crystal  space group  functional  result
Na2HfTe3  C2/m, monoclinic  ML-r2SCAN+rVV10  vibrational free energy (100 K) 13 meV/atom
Sc6B2N  Fm-3m, cubic  ML-r²SCAN  interband ε2 (1.25 eV) 21
Na2Y2SnSe6  C2/m, monoclinic  ML-r2SCAN+rVV10  estimated least direct gap with spin-orbit coupling 1.2 eV
Ni2Ge(100) [Pnma] on Nb4O5(201) [P42/nmc]  -  ML-r2SCAN+rVV10  contact potential 1.0 eV
MgRh2O4  Fd-3m, cubic  ML-HSEsol  magnetic moment 0.00 μB per atom
C14H8Br2S2  P21212, orthorhombic  ML-r2SCAN + spin-orbit coupling  conduction spin splitting 0 meV
SrAgAlTe3  P21/m, monoclinic  ML-r2SCAN+rVV10  distance to the next conduction band 0.4 eV
LaPtGa  P-6m2, hexagonal  ML-r²SCAN  width of hyperbolic range 0.00 eV
Ag2CaSnS4  I-4, tetragonal  ML-r2SCAN and HSE06  largest shear d 43 pC/N
C12H8F12I2Mn2  P-1, triclinic  ML-r2SCAN+rVV10 shifted to the HSE06 gap  birefringence at 589 nm 0.16
Fe7Cu  Pmmm, orthorhombic  ML-r²SCAN  resistivity times mean free path along best axis 8 ×10⁻¹⁶ Ω m²
CeMnInCl6  P42nm, tetragonal  ML-r2SCAN+U+rVV10  zero point energy 25 meV/atom
Ba2InBi4SbS11  P-1, triclinic  ML-r2SCAN+rVV10 shifted to the HSE06 gap  birefringence at 589 nm 0.3
SrNiSi3  I4mm, tetragonal  ML-r²SCAN  permittivity at 633 nm (ε2) 16
BaBi4  P21/c, monoclinic  ML-r²SCAN  resistivity times mean free path 42 ×10⁻¹⁶ Ω m²
Hf2Au3Al  P63/mmc, hexagonal  ML-r²SCAN  sunlight absorbed by an opaque piece 41 %